Sc3RuIn3Si2 (No. 189) by ML-r2SCAN meta-GGA -> plasma energy ħω_p 2.26 eV
Sc3Cu4Si4 (No. 71) by ML-r2SCAN meta-GGA -> plasma energy ħω_p 3.16 eV
ordered Mn2In0.5Ga0.5C (No. 187) by ML-r2SCAN meta-GGA -> plasma energy ħω_p 2.54 eV
V6Ga2Al (No. 2) by ML-r2SCAN meta-GGA -> plasma energy ħω_p 1.91 eV
CaLaCuAg (F-43m) by ML-r2SCAN meta-GGA -> plasma energy ħω_p 4.56 eV
Ca4ZnIn4Cu3 (No. 115) by ML-r2SCAN meta-GGA -> plasma energy ħω_p 4.76 eV
Ca6Al3Ga3S2 (Pnnm) by ML-r2SCAN meta-GGA -> plasma energy ħω_p 1.59 eV
Li2LaTa2O7 (No. 139) by ML-r2SCAN meta-GGA -> plasma energy ħω_p 2.62 eV
SrCr5S8 (No. 12) by ML-r2SCAN meta-GGA -> plasma energy ħω_p 1.01 eV
Sc5ZrGa6 (No. 65) by ML-r2SCAN meta-GGA -> plasma energy ħω_p 3.41 eV
Rh2Pt3Cu3 (No. 71) by ML-r2SCAN meta-GGA -> plasma energy ħω_p 4.60 eV
Ba2Sr3Mo2Ru2O15 (No. 1) by ML-r²SCAN+U -> plasma energy ħω_p 0.89 eV
Sc3Ni8Rh (No. 160) by ML-r2SCAN meta-GGA -> plasma energy ħω_p 2.51 eV
La4MgIn (No. 12) by ML-r2SCAN meta-GGA -> Drude plasma frequency calculated with r2SCAN 2.79 eV
AgGeIrO6 (No. 15) by ML-r2SCAN meta-GGA -> plasma energy ħω_p 0.66 eV
V6AlSb (No. 38) by ML-r2SCAN meta-GGA -> plasma energy ħω_p 2.00 eV